# Estimates from a network trained on simulations (not calculations)

Calculations on Ba14Cu3AgSn4Ir3 [Pm] with ML-r²SCAN yield a luminous transmittance T_lum for a 10 nm thin film of 35.0 %.

With ML-r²SCAN, we obtain for LaMgTiGa6Ag2Ru5 [P-3m1] a luminous transmittance T_lum for a 10 nm thin film of 24.7 %.

Calculations on La3Ru3Ta [No. 63] with ML-r²SCAN yield a luminous transmittance T_lum for a 10 nm thin film of 17.3 %.

Calculations on Au3Zn2Al [No. 63] with ML-r²SCAN yield a luminous transmittance T_lum for a 10 nm thin film of 21.4 %.

Calculations on Cu2SiTe4 [No. 121] with ML-r2SCAN+rVV10 yield a luminous transmittance T_lum for a 10 nm thin film of 76.1 %.

Calculations on Hf3N2 [No. 164] with ML-r²SCAN yield a luminous transmittance T_lum for a 10 nm thin film of 26.9 %.

With ML-r²SCAN, we obtain for Sc7In6 [R-3m] a luminous transmittance T_lum for a 10 nm thin film of 26.9 %.

With ML-r²SCAN, we obtain for Sc3Ni2PdGa3 [No. 189] a luminous transmittance T_lum for a 10 nm thin film of 18.8 %.

With ML-r²SCAN, we obtain for Ru2MnGa [No. 225] a luminous transmittance T_lum for a 10 nm thin film of 14.7 %.

With ML-r²SCAN, we obtain for V3Nb2Hf2 [No. 166] a luminous transmittance T_lum for a 10 nm thin film of 19.9 %.

With ML-r²SCAN, we obtain for BaPtTe2 [No. 63] a luminous transmittance T_lum for a 10 nm thin film of 47.3 %.

With ML-r²SCAN, we obtain for RhAu2Zn6 [No. 12] a luminous transmittance T_lum for a 10 nm thin film of 21.7 %.

Calculations on Lu2AgB3Pd12 [No. 1] with ML-r²SCAN yield a luminous transmittance T_lum for a 10 nm thin film of 24.4 %.

Calculations on Mg4Si5Al [P4/mmm] with ML-r²SCAN yield a luminous transmittance T_lum for a 10 nm thin film of 20.0 %.

Calculations on Sc2Ni3Si [No. 166] with ML-r²SCAN yield a luminous transmittance T_lum for a 10 nm thin film of 29.0 %.

Calculations on Ca2Ni3CuP4 [P-4m2] with ML-r²SCAN yield a luminous transmittance T_lum for a 10 nm thin film of 52.3 %.

With ML-r²SCAN, we obtain for SrPdMoSn2 [I-4m2] a luminous transmittance T_lum for a 10 nm thin film of 28.8 %.

With ML-r²SCAN, we obtain for V3Pd2 [No. 123] a luminous transmittance T_lum for a 10 nm thin film of 15.9 %.

Calculations on Sr2Pd6GaGe [No. 12] with ML-r²SCAN yield a luminous transmittance T_lum for a 10 nm thin film of 25.1 %.

With ML-r²SCAN, we obtain for ScNbGe [No. 139] a luminous transmittance T_lum for a 10 nm thin film of 23.3 %.

With ML-r²SCAN, we obtain for CaY2Pd4Ga2 [No. 12] a luminous transmittance T_lum for a 10 nm thin film of 43.0 %.

With ML-r²SCAN, we obtain for HfZrRh4In2 [No. 6] a luminous transmittance T_lum for a 10 nm thin film of 25.1 %.

Calculations on Ta3Fe8B2P2 [No. 115] with ML-r²SCAN yield a luminous transmittance T_lum for a 10 nm thin film of 18.3 %.

With ML-r²SCAN, we obtain for Cr2ZnSi [No. 2] a luminous transmittance T_lum for a 10 nm thin film of 20.3 %.

Calculations on YPt3 [R-3m] with ML-r²SCAN yield a luminous transmittance T_lum for a 10 nm thin film of 18.1 %.

With ML-r²SCAN, we obtain for MnCoPt3 [No. 63] a luminous transmittance T_lum for a 10 nm thin film of 15.9 %.

With ML-r²SCAN, we obtain for K5Zn7In7Ga7Bi7 [P-6m2] a luminous transmittance T_lum for a 10 nm thin film of 15.5 %.

With ML-r²SCAN, we obtain for GdIrCd [P-62m] a luminous transmittance T_lum for a 10 nm thin film of 22.4 %.

With ML-r²SCAN, we obtain for Y2Cu3Zn [No. 8] a luminous transmittance T_lum for a 10 nm thin film of 35.8 %.

Calculations on Ba2InGeAs [No. 59] with ML-r2SCAN+rVV10 yield a luminous transmittance T_lum for a 10 nm thin film of 38.9 %.

Calculations on Y2AgGe2 [No. 127] with ML-r²SCAN yield a luminous transmittance T_lum for a 10 nm thin film of 29.1 %.

Calculations on Ca6Y3Mn16Ni8Ir3 [No. 7] with ML-r²SCAN yield a luminous transmittance T_lum for a 10 nm thin film of 25.8 %.